Q: What does ML-r2SCAN+rVV10 give for Ag2SnGeSe4 in #42?
A: The average elastic wave velocity v_m is 1.6 km/s.

Task: estimate the ML-DFT (r2SCAN) result for Sr2Pt8As in Amm2.
Answer: average elastic wave velocity v_m 2.3 km/s

Q: What does ML-DFT (r2SCAN) give for Sc2Ru2Mg3 in #12?
A: The average elastic wave velocity v_m is 3.0 km/s.

Q: What does ML-DFT (r2SCAN) give for MnAu2ZnN in #123?
A: The average elastic wave velocity v_m is 2.2 km/s.

Task: estimate the ML-DFT (r2SCAN) result for MgZr5N6 in C2/m.
Answer: average elastic wave velocity v_m 5.5 km/s

Q: What does ML-DFT (r2SCAN) give for KZnF3 in #1?
A: The average elastic wave velocity v_m is 2.8 km/s.

Task: estimate the ML-r2SCAN+rVV10 result for SrCa11Bi2Te6S3 in #164.
Answer: average elastic wave velocity v_m 2.9 km/s

Task: estimate the ML-DFT (r2SCAN) result for SrSiF6 in #166.
Answer: average elastic wave velocity v_m 3.2 km/s

Q: What does ML-r2SCAN+U give for CaMn6TeO12 in #142?
A: The average elastic wave velocity v_m is 4.1 km/s.

Q: What does ML-DFT (r2SCAN) give for AlTa6C3Se6 in #12?
A: The average elastic wave velocity v_m is 2.9 km/s.

Task: estimate the ML-DFT (r2SCAN) result for Pb3Zn3WO6(PO4)2 in #150.
Answer: average elastic wave velocity v_m 2.4 km/s

Task: estimate the ML-DFT (r2SCAN) result for Tc3Ge in #194.
Answer: average elastic wave velocity v_m 3.1 km/s

Q: What does ML-DFT (r2SCAN) give for IrAgRh2 in #123?
A: The average elastic wave velocity v_m is 3.1 km/s.

Task: estimate the ML-DFT (r2SCAN) result for Sr2PdAuSc2 in #187.
Answer: average elastic wave velocity v_m 1.8 km/s

Q: What does ML-DFT (r2SCAN) give for Te5Rh3O in #193?
A: The average elastic wave velocity v_m is 2.1 km/s.

Task: estimate the ML-DFT (r2SCAN) result for Li4Zr2Zn3Cu3 in #160.
Answer: average elastic wave velocity v_m 2.9 km/s

Task: estimate the ML-DFT (r2SCAN) result for Hf4Sc9Ga14Ge8 in P-1.
Answer: average elastic wave velocity v_m 3.3 km/s

Q: What does ML-DFT (r2SCAN) give for Ca2Sc6Al9Ag6Ge in #8?
A: The average elastic wave velocity v_m is 3.6 km/s.

Task: estimate the ML-DFT (r2SCAN) result for Sc3Zr4TaN8 in #166.
Answer: average elastic wave velocity v_m 5.5 km/s

Task: estimate the ML-DFT (r2SCAN) result for Y3IrCu2 in #65.
Answer: average elastic wave velocity v_m 2.4 km/s

Q: What does ML-DFT (r2SCAN) give for Mg3Ga3Zr3O14 in #150?
A: The average elastic wave velocity v_m is 4.1 km/s.

Q: What does ML-DFT (r2SCAN) give for HfZr3Bi in #12?
A: The average elastic wave velocity v_m is 2.4 km/s.

Q: What does ML-DFT (r2SCAN) give for CrRh5Si in #123?
A: The average elastic wave velocity v_m is 3.7 km/s.

Q: What does ML-r2SCAN+rVV10 give for Po2O2(SO3) in Aem2?
A: The average elastic wave velocity v_m is 2.1 km/s.

Task: estimate the ML-DFT (r2SCAN) result for YScCuGa in #216.
Answer: average elastic wave velocity v_m 3.0 km/s

Q: What does ML-r2SCAN+rVV10 give for RuTe in #129?
A: The average elastic wave velocity v_m is 2.0 km/s.

Q: What does ML-DFT (r2SCAN) give for Ti3VPt12 in #123?
A: The average elastic wave velocity v_m is 2.9 km/s.

Q: What does ML-DFT (r2SCAN) give for Pt3RhGa2 in P-3m1?
A: The average elastic wave velocity v_m is 2.1 km/s.

Q: What does ML-DFT (r2SCAN) give for MgWRh2 in #123?
A: The average elastic wave velocity v_m is 3.3 km/s.

Q: What does ML-DFT (r2SCAN) give for LiEu4Mg3Ge2Pb6 in #111?
A: The average elastic wave velocity v_m is 2.1 km/s.

Task: estimate the ML-DFT (r2SCAN) result for La9Ge3Sb2S4 in #63.
Answer: average elastic wave velocity v_m 2.8 km/s

Q: What does ML-DFT (r2SCAN) give for BaPtSi in #14?
A: The average elastic wave velocity v_m is 2.1 km/s.